Surrogate-model predictions

formula; theory; W_sep [J/m^2]
cubic Mo₃Ga (110) on a cubic Cu (100) substrate; ML-r2SCAN+rVV10; 3.9
orthorhombic YSi (010) on a hexagonal Hf₂S (0001) substrate; ML-r2SCAN+rVV10; 2.4